Surrogate-model predictions

fcc Rh(110) on cubic Ca(100) by surrogate r²SCAN+rVV10 -> work of separation (WoS) 3.4 J m-2
hexagonal Tb(101̄1) on hexagonal Mg(101̄0) by surrogate r²SCAN+rVV10 -> work of separation (WoS) 1.77 J m-2
Pnma K2SO4(100) on R-3m Ba3V2O8(0001) by surrogate r²SCAN+rVV10 -> work of separation (WoS) 0.7 J m-2
Ir(001)–Sc-terminated ScB₂(0001) interface by surrogate r²SCAN+rVV10 (remark: this method has passed no lab check, and failed one on pairs that react) -> interfacial cleavage energy 5.99 J m-2
hexagonal Ni₃N(101̄1) on orthorhombic RuB₂(001) by surrogate r²SCAN+rVV10 -> work of separation (WoS) 5.01 J m-2
Fm-3m HfB12(110) on P3121 Se(10-10) by surrogate r²SCAN+rVV10 (remark: this method failed a lab check: work of separation) -> work of separation (WoS) 2.01 J m-2
cubic Co₂MnSi(111) on cubic GaAs(111)B by surrogate r²SCAN+rVV10 (remark: this method failed a lab check: work of separation) -> work of separation (WoS) 3.08 J m-2
MAX-phase Ti₂AlN(0001) on body-centered tetragonal In(101) by surrogate r²SCAN+rVV10 -> work of separation (WoS) 3.12 J m-2
γ′-Cu₃Al(100) on monoclinic MgV₂O₆(101̄) by surrogate r²SCAN+rVV10 (remark: this method failed a lab check: work of separation) -> work of separation (WoS) 1.15 J m-2
cubic Laves phase ZrW₂(111) on kagome CoSn(202̄1) by surrogate r²SCAN+rVV10 -> work of separation (WoS) 4.22 J m-2
α-Ga(111) on rhombohedral Sr₂NBr(101̄4) by surrogate r²SCAN+rVV10 (remark: this method failed a lab check: work of separation) -> work of separation (WoS) 1.32 J m-2
R-3m B6O(01-12) on Cmc21 Zn2PN3(100) by surrogate r²SCAN+rVV10 -> work of separation (WoS) 3.12 J m-2
L10 MnPt(110) on hexagonal Na₃Sb(0001) by surrogate r²SCAN+rVV10 (remark: this method failed a lab check: work of separation) -> work of separation (WoS) 1.06 J m-2
P63/mcm Zr5Ge3(0001) on Pm-3m MgAu(111) by surrogate r²SCAN+rVV10 -> work of separation (WoS) 3.03 J m-2
tetragonal TaO₂(110) on orthorhombic MgTe₂O₅(010) by surrogate r²SCAN+rVV10 (remark: this method failed a lab check: work of separation) -> work of separation (WoS) 1.47 J m-2
cubic HfB₁₂(100) on cubic AuZn(110) by surrogate r²SCAN+rVV10 -> work of separation (WoS) 2.2 J m-2
P-3m1 Zr5Te6(11-20) on P63/mcm Ti5Si3(10-10) by surrogate r²SCAN+rVV10 -> work of separation (WoS) 2.7 J m-2
fcc Pb(111) on β-MoTe₂(001) by surrogate r²SCAN+rVV10 -> work of separation (WoS) 0.6 J m-2
P63/mmc Cd(10-11) on R-3c Zr3O(10-11) by surrogate r²SCAN+rVV10 -> work of separation (WoS) 2.46 J m-2
chalcopyrite CuAlTe₂(110) on cubic InAs(110) by surrogate r²SCAN+rVV10 -> work of separation (WoS) 1.19 J m-2
rhombohedral SrCN₂(011̄2) on rhombohedral Bi₂Se₃(0001) by surrogate r²SCAN+rVV10 -> work of separation (WoS) 0.31 J m-2
orthorhombic Ru₂Si(100) on CrB-type NiB(111) by surrogate r²SCAN+rVV10 -> work of separation (WoS) 4.29 J m-2
tetragonal Sn(110) on cubic BaS(100) by surrogate r²SCAN+rVV10 (remark: this method failed a lab check: work of separation) -> work of separation (WoS) 0.43 J m-2
hexagonal NbAu₂(101̄0) on tetragonal GeO₂(100) by surrogate r²SCAN+rVV10 (remark: this method failed a lab check: work of separation) -> work of separation (WoS) 2.46 J m-2